Q: What does ML-r2SCAN+rVV10 give for F₃KMn in P2₁/m?
A: The distance to the next conduction band is 2.60 eV.